{"compound": "LaMgGa2", "space_group": "Pnma", "method": "ML-r²SCAN", "plasma frequency ω_p [eV]": 2.6}
{"compound": "In0.25Ga0.75As0.75Sb0.25/InGaAs (In fraction 0.375) heterojunction, strained to GaAs (001)", "method": "ML-HSE06 + SOC", "remark": "this method failed a lab check", "valence band step from the second layer to the first layer [eV]": 0.3}
{"compound": "LaAg(SeO4)2", "space_group": "P-1", "method": "ML-r²SCAN", "ε_∞ (r2SCAN)": 3.4}
{"compound": "CeIr4In6", "space_group": "I-42m", "method": "ML-r²SCAN", "bulk modulus [GPa]": 124}
{"compound": "Yb/N-terminated diamond(001) Schottky junction", "method": "ML-r2SCAN with HSE06 band edges", "remark": "this method failed a lab check", "n-type Schottky barrier height [eV]": 3.5}
{"compound": "RbTbS2(11-20) surface", "space_group": "R-3m", "method": "ML-r2SCAN+rVV10", "surface energy σ [J/m2]": 0.7}
{"compound": "Sr2BiV3O11", "space_group": "P-1", "system": "v_O, growth conditions giving the lowest defect formation energy", "method": "ML-r2SCAN with HSE06 band edges", "remark": "further charges may be stable", "defect formation enthalpy with the Fermi energy at midgap [eV]": 0.2}
{"compound": "KBe3In4Br5F6", "space_group": "P1", "method": "ML-HSE06+D3", "E_form [eV atom⁻¹]": -2.0}
{"compound": "CaPb4C2N4F6", "space_group": "Cm", "system": "temp. 300 K", "method": "ML-r²SCAN", "κ_lat without phonon-isotope scattering [W/(m·K)]": 1.0}
{"compound": "YNi/AlGaN2(10-10) Schottky junction", "method": "ML-r2SCAN with HSE06 band edges", "remark": "this method failed a lab check", "n-type Schottky barrier height [eV]": 1.8}
{"compound": "Li2InGaS4", "space_group": "I-4", "method": "ML-r²SCAN", "remark": "without LO-TO splitting", "highest Γ-point phonon frequency [cm-1]": 391}
{"compound": "amorphous Te61Si31Ge8", "method": "ML-r2SCAN with HSE06's shift", "remark": "a learned potential made the glass; this method failed a lab check", "estimated E_g (Tauc) [eV]": 1.1}
{"compound": "amorphous GeO2-SiO2-MgO-Na2O (38.3 mol% SiO2, 13.8 mol% MgO and 6.4 mol% Na2O, balance GeO2)", "method": "ML-r2SCAN+rVV10", "remark": "a learned potential made the glass", "Young's modulus [GPa]": 62}
{"compound": "MnHgF6", "space_group": "Fm-3m", "system": "Mn/Hg site exchange, charge: 0", "method": "ML-r2SCAN+U", "site-exchange energy for two neighboring atoms [eV]": 2.8}
{"compound": "amorphous P2O5-Ga2O3 (34 mol% Ga2O3, balance P2O5)", "method": "ML-r²SCAN", "remark": "a learned potential made the glass", "dielectric constant κ (static)": 5.5}
{"compound": "Mo3Ca gate electrode on a-Al2O3, with 2 interfacial O atoms per nm²", "method": "ML-r²SCAN", "remark": "a learned potential made the glass; this method failed a lab check", "eWF [eV]": 3.3}
{"compound": "amorphous ZnO-GeO2-WO3-In2O3 (30.8 mol% GeO2, 21.5 mol% WO3 and 2.6 mol% In2O3, balance ZnO)", "method": "ML-r2SCAN+rVV10", "remark": "a learned potential made the glass", "ΔE_f [eV atom⁻¹]": -1.8}
{"compound": "Co8Ga7Ge5", "space_group": "P1", "method": "ML-r²SCAN", "bulk modulus [GPa]": 148}
{"compound": "Cr2NiIr8", "space_group": "C2/m", "method": "ML-r²SCAN", "plasma frequency ω_p [eV]": 3.5}
{"compound": "In4Al2O9(1 0 0) surface", "space_group": "C2/m", "method": "ML-r²SCAN", "surface energy σ [J/m2]": 0.8}
{"compound": "Sn2V4O9", "space_group": "P1", "method": "ML-HSE", "electronic contribution to the dielectric constant": 6.4}
{"compound": "Pnma NiGe(101) on P-3m1 MgBr2(0001), fit 2", "method": "ML-r2SCAN+rVV10 with HSE06 band edges", "remark": "this method failed a lab check", "n-type Schottky barrier height [eV]": 1.9}
{"compound": "LaSc0.75In0.25O3/LaAlO3 heterojunction, strained to SrTiO3 (001)", "method": "an ML model of a dielectric-dependent hybrid + SOC", "remark": "this method failed a lab check", "conduction band step from the first layer to the second layer [eV]": -1.1}
{"compound": "Sr0.5Pb0.5Sn0.75Ti0.25O3/AgTa0.5Nb0.5O3 heterojunction, strained to GdLuO3 (001)", "method": "an ML model of a dielectric-dependent hybrid + SOC", "remark": "this method failed a lab check", "conduction band step from the first layer to the second layer [eV]": -1.2}